ML-HSE predicts that monoclinic Mg3CdCo4P16O48 [C2] has a predicted band gap of 5.02 eV.

ML-PBE0 gives orthorhombic Ra5(LaO3)3I [C2221] a predicted band gap of 4.76 eV.

ML-HSE gives orthorhombic PbGeS2 [Pmc21] a predicted band gap of 1.41 eV.

ML-GW (G0W0 from HSE06) predicts that monoclinic Ac2Si2S7 [Pc] has a predicted band gap of 4.65 eV.

ML-HSE gives orthorhombic V2Ni2Ga2Si7 [Imm2] a predicted band gap of 0.00 eV.

ML-HSE gives Na5SbSe5 [C2/m] a predicted band gap of 0.96 eV.

ML-HSE predicts that Ca3BaO4 [Pm-3m] has a predicted band gap of 3.99 eV.

ML-HSE gives trigonal Ti8Nb9MoW2Se16 [P312] a predicted band gap of 0.00 eV.

ML-HSE predicts that triclinic NbO2F [P1] has a predicted band gap of 3.79 eV.

ML-HSE gives rhombohedral CaCeAs2 [R-3m] a predicted band gap of 1.16 eV.

ML-HSE predicts that CrMn2CoN [P-4m2] has a predicted band gap of 0.00 eV.

ML-HSE predicts that trigonal GaSiSbTe3 [P-3m1] has a predicted band gap of 0.00 eV.